Surrogate-model predictions (not calculations):

When the (10-14) surface of CaHgPo2 (space group R-3m) is calculated with ML-r²SCAN+rVV10, the surface energy per unit area is 0.30 J m⁻².
We ran ML-r²SCAN+rVV10 on the Tl₄PdI₆(201) surface (space group P4/mnc) and found that its surface energy per unit area is 0.26 J m⁻².
When the LaRhPd₄(100) surface (space group Cmmm) is calculated with ML-DFT-PBEsol, the surface energy per unit area is 1.67 J m⁻².
When the MnGaB(001) surface (space group Cmcm) is calculated with ML-DFT-r2SCAN, the surface energy per unit area is 1.32 J m⁻².
We ran ML-r²SCAN+rVV10 on the (113) surface of Ca3Hf2ZrP2N (space group P-4m2) and found that its surface energy per unit area is 1.26 J m⁻².
We ran ML-DFT-r2SCAN on the La₆Co₃Ag(110) surface (space group P2₁/m) and found that its surface energy per unit area is 0.68 J m⁻².
We ran ML-DFT-r2SCAN on the Sr₆Rh₅(11-20) surface (space group P-31m) and found that its surface energy per unit area is 0.64 J m⁻².
We ran ML-DFT-r2SCAN on the Rb₄ThO₄(131) surface (space group C2/m) and found that its surface energy per unit area is 0.24 J m⁻².
When the half-Heusler TaIrSn(100) surface is calculated with ML-DFT-r2SCAN, the surface energy per unit area is 2.54 J m⁻².
When the In₂TeS₅(101) surface (space group P2₁/m) is calculated with ML-r²SCAN+rVV10, the surface energy per unit area is 0.30 J m⁻².
We ran ML-r²SCAN+rVV10 on the Ag₆PtSn(100) surface (space group Pmm2) and found that its surface energy per unit area is 1.20 J m⁻².
When the (041) surface of NiAuB (space group Cmcm) is calculated with ML-DFT-r2SCAN, the surface energy per unit area is 1.27 J m⁻².
We ran ML-DFT-r2SCAN on the CuIr₂O₅(100) surface (space group P2₁) and found that its surface energy per unit area is 1.34 J m⁻².
We ran ML-DFT-r2SCAN on the (10-2) surface of TlTaO2F2 (space group P21/c) and found that its surface energy per unit area is 0.30 J m⁻².
When the TlHg₃Ca₃GeAs₃S₁₂(0001) surface (space group R3) is calculated with ML-r²SCAN+rVV10, the surface energy per unit area is 0.38 J m⁻².
We ran ML-DFT-r2SCAN on the (111) surface of Ta2Co6B (space group Fm-3m) and found that its surface energy per unit area is 2.67 J m⁻².
We ran ML-DFT-r2SCAN on the Hf₃Sc₅ZnPd₁₈Pt₂(100) surface (space group P4/mmm) and found that its surface energy per unit area is 1.87 J m⁻².
When the (110) surface of Mg2SnO4 (space group Imma) is calculated with ML-DFT-r2SCAN, the surface energy per unit area is 1.42 J m⁻².
We ran ML-DFT-r2SCAN on the (100) surface of RhIrO4 (space group Cmmm) and found that its surface energy per unit area is 1.74 J m⁻².
When the Hf₉Mo₄Co(0001) surface (space group P6₃/mmc) is calculated with ML-DFT-r2SCAN, the surface energy per unit area is 2.33 J m⁻².
When the MgNbFe₄(110) surface (space group F-43m) is calculated with ML-r²SCAN+rVV10, the surface energy per unit area is 2.60 J m⁻².
When the Al(100) surface is calculated with ML-DFT-r2SCAN, the surface energy per unit area is 1.11 J m⁻².
When the Y₈AuAs₃Te₄(10-17) surface (space group R-3m) is calculated with ML-r²SCAN+rVV10, the surface energy per unit area is 0.88 J m⁻².
When the (10-1) surface of Sc2ZrO5 (space group Cc) is calculated with ML-DFT-r2SCAN, the surface energy per unit area is 1.27 J m⁻².
We ran ML-DFT-r2SCAN on the (001) surface of TiTa5C4 (space group C2/m) and found that its surface energy per unit area is 3.13 J m⁻².
When the V₅Si₃(0001) surface (space group P6₃/mcm) is calculated with ML-DFT-r2SCAN, the surface energy per unit area is 2.19 J m⁻².
We ran ML-r²SCAN+rVV10 on the (114) surface of TlSn2Br5 (space group I4/mcm) and found that its surface energy per unit area is 0.24 J m⁻².
When the YScPdAu(111) surface (space group F-43m) is calculated with ML-DFT-r2SCAN, the surface energy per unit area is 1.20 J m⁻².
We ran ML-DFT-r2SCAN on the LiPO₃(01-15) surface (space group R3m) and found that its surface energy per unit area is 0.46 J m⁻².
When the Y₈PdGa₃(10-10) surface (space group P6₃mc) is calculated with ML-DFT-r2SCAN, the surface energy per unit area is 1.18 J m⁻².
When the (100) surface of Pb3ZrO8 (space group P1) is calculated with ML-DFT-r2SCAN, the surface energy per unit area is 0.91 J m⁻².
We ran ML-DFT-r2SCAN on the (10-10) surface of LaRhGe (space group P63mc) and found that its surface energy per unit area is 1.30 J m⁻².